crystal; functional; interfacial dipole [eV]
LaRh2 (111) (Fd-3m) deposited on Y2SiO5 (11-1) (C2/c); ML-r²SCAN+rVV10; 0.48